Mn$_{3}$Zn$_{3}$As$_{6}$Pb$_{2}$O$_{24}$ [P4$_{2}$nm, #102] was studied in ML-r2SCAN+U shifted to the HSE06 gap, where its lowest photon energy with direct absorption coefficient α$_{dir}$ ≥ 10 μm⁻¹ equals 4.44 eV. Within ML-r2SCAN shifted to the HSE06 gap, Cs$_{2}$HgF$_{6}$ [R3m, #160] is found to have a lowest photon energy with direct absorption coefficient α$_{dir}$ ≥ 10 μm⁻¹ of 2.51 eV. Within ML-r2SCAN+U shifted to the HSE06 gap, Li$_{10}$Hf$_{2}$Zr$_{3}$Mo$_{5}$O$_{30}$ [C2/c, #15] is found to have a lowest photon energy with direct absorption coefficient α$_{dir}$ ≥ 10 μm⁻¹ of 4.97 eV. Within ML-r2SCAN shifted to the HSE06 gap, Cs2Cu2TeS [Pmmn] is found to have a lowest photon energy with direct absorption coefficient α$_{dir}$ ≥ 10 μm⁻¹ of 3.04 eV. Within ML-r2SCAN+rVV10 shifted to the HSE06 gap, Rb$_{3}$Y$_{2}$ScTe$_{6}$ [C2/m, #12] is found to have a lowest photon energy with direct absorption coefficient α$_{dir}$ ≥ 10 μm⁻¹ of 2.76 eV. Within ML-r2SCAN shifted to the HSE06 gap, NaBa2RhO6 [P21/c] is found to have a lowest photon energy with direct absorption coefficient α$_{dir}$ ≥ 10 μm⁻¹ of 1.45 eV. Ra$_{2}$AcSbO$_{6}$ [R$\bar{3}$, #148] was studied in ML-r2SCAN shifted to the HSE06 gap, where its lowest photon energy with direct absorption coefficient α$_{dir}$ ≥ 10 μm⁻¹ equals 6.25 eV. Na$_{3}$Sr$_{3}$Te$_{4}$As$_{7}$ [P$\bar{1}$, #2] was studied in ML-r2SCAN shifted to the HSE06 gap, where its lowest photon energy with direct absorption coefficient α$_{dir}$ ≥ 10 μm⁻¹ equals 1.70 eV. K$_{4}$Ba$_{3}$O$_{6}$ [P1, #1] was studied in ML-r2SCAN+U shifted to the HSE06 gap, where its lowest photon energy with direct absorption coefficient α$_{dir}$ ≥ 10 μm⁻¹ equals 4.40 eV. Y4O3(BO3)2 [P21/c] was studied in ML-r2SCAN shifted to the HSE06 gap, where its lowest photon energy with direct absorption coefficient α$_{dir}$ ≥ 10 μm⁻¹ equals 7.07 eV. Cs$_{3}$Sc$_{4}$Ga$_{3}$Te$_{6}$O$_{24}$ [P$\bar{1}$, #2] was studied in ML-r2SCAN shifted to the HSE06 gap, where its lowest photon energy with direct absorption coefficient α$_{dir}$ ≥ 10 μm⁻¹ equals 5.16 eV. K$_{2}$ZnCr$_{2}$O$_{8}$·2H$_{2}$O [C2/c, #15] was studied in ML-r2SCAN+rVV10 shifted to the HSE06 gap, where its lowest photon energy with direct absorption coefficient α$_{dir}$ ≥ 10 μm⁻¹ equals 4.35 eV. Li$_{2}$CaSnO$_{4}$ [I$\bar{4}$2m, #121] was studied in ML-r2SCAN shifted to the HSE06 gap, where its lowest photon energy with direct absorption coefficient α$_{dir}$ ≥ 10 μm⁻¹ equals 5.37 eV. Ga$_{4}$SnO$_{8}$ [C2/m, #12] was studied in ML-r2SCAN shifted to the HSE06 gap, where its lowest photon energy with direct absorption coefficient α$_{dir}$ ≥ 10 μm⁻¹ equals 5.41 eV. Cs$_{2}$MnF$_{4}$ [I4/mmm, #139] was studied in ML-r2SCAN+U shifted to the HSE06 gap, where its lowest photon energy with direct absorption coefficient α$_{dir}$ ≥ 10 μm⁻¹ equals 7.80 eV. Within ML-r2SCAN shifted to the HSE06 gap, CaMnBeP$_{2}$ [P3m1, #156] is found to have a lowest photon energy with direct absorption coefficient α$_{dir}$ ≥ 10 μm⁻¹ of 2.25 eV. Within ML-r2SCAN+rVV10 shifted to the HSE06 gap, C$_{14}$H$_{15}$N$_{5}$O$_{4}$ [P$\bar{1}$, #2] is found to have a lowest photon energy with direct absorption coefficient α$_{dir}$ ≥ 10 μm⁻¹ of 3.17 eV. Within ML-r2SCAN+rVV10 shifted to the HSE06 gap, Ag$_{2}$HgSiTeS$_{3}$ [Cm, #8] is found to have a lowest photon energy with direct absorption coefficient α$_{dir}$ ≥ 10 μm⁻¹ of 2.46 eV. Within ML-r2SCAN+U shifted to the HSE06 gap, KFe$_{4}$Si$_{3}$O$_{12}$ [P$\bar{1}$, #2] is found to have a lowest photon energy with direct absorption coefficient α$_{dir}$ ≥ 10 μm⁻¹ of 2.80 eV. MgBi$_{4}$Te$_{7}$ [P$\bar{3}$m1, #164] was studied in ML-r2SCAN+rVV10 shifted to the HSE06 gap, where its lowest photon energy with direct absorption coefficient α$_{dir}$ ≥ 10 μm⁻¹ equals 1.54 eV. CsLiKBr6 [P312] was studied in ML-r2SCAN+U shifted to the HSE06 gap, where its lowest photon energy with direct absorption coefficient α$_{dir}$ ≥ 10 μm⁻¹ equals 2.31 eV. Y3AsSe3 [P63/m] was studied in ML-r2SCAN+rVV10 shifted to the HSE06 gap, where its lowest photon energy with direct absorption coefficient α$_{dir}$ ≥ 10 μm⁻¹ equals 2.10 eV. FrTl$_{2}$F$_{7}$ [Cmmm, #65] was studied in ML-r2SCAN shifted to the HSE06 gap, where its lowest photon energy with direct absorption coefficient α$_{dir}$ ≥ 10 μm⁻¹ equals 4.94 eV. Re$_{2}$O$_{4}$N$_{5}$ [P$\bar{1}$, #2] was studied in ML-r2SCAN+rVV10 shifted to the HSE06 gap, where its lowest photon energy with direct absorption coefficient α$_{dir}$ ≥ 10 μm⁻¹ equals 2.25 eV. Within ML-r2SCAN shifted to the HSE06 gap, Na$_{6}$PbO$_{5}$ [I4mm, #107] is found to have a lowest photon energy with direct absorption coefficient α$_{dir}$ ≥ 10 μm⁻¹ of 3.57 eV. CeUO5 [C2/c] was studied in ML-r2SCAN shifted to the HSE06 gap, where its lowest photon energy with direct absorption coefficient α$_{dir}$ ≥ 10 μm⁻¹ equals 3.88 eV. RhTaO$_{4}$ [P2$_{1}$/c, #14] was studied in ML-r2SCAN shifted to the HSE06 gap, where its lowest photon energy with direct absorption coefficient α$_{dir}$ ≥ 10 μm⁻¹ equals 3.10 eV. C$_{7}$HClAsNO$_{4}$ [P2$_{1}$/c, #14] was studied in ML-r2SCAN+rVV10 shifted to the HSE06 gap, where its lowest photon energy with direct absorption coefficient α$_{dir}$ ≥ 10 μm⁻¹ equals 3.33 eV. Lu3AuO6 [P-1] was studied in ML-r2SCAN shifted to the HSE06 gap, where its lowest photon energy with direct absorption coefficient α$_{dir}$ ≥ 10 μm⁻¹ equals 4.14 eV. Within ML-r2SCAN shifted to the HSE06 gap, MgRh$_{3}$SiO$_{6}$(ScO$_{3}$) [Pnma, #62] is found to have a lowest photon energy with direct absorption coefficient α$_{dir}$ ≥ 10 μm⁻¹ of 3.59 eV. MgCo$_{2}$O$_{4}$ [Pnma, #62] was studied in ML-r2SCAN shifted to the HSE06 gap, where its lowest photon energy with direct absorption coefficient α$_{dir}$ ≥ 10 μm⁻¹ equals 4.08 eV. Within ML-r2SCAN+rVV10 shifted to the HSE06 gap, In$_{3}$AsS$_{3}$ [Cm, #8] is found to have a lowest photon energy with direct absorption coefficient α$_{dir}$ ≥ 10 μm⁻¹ of 2.98 eV.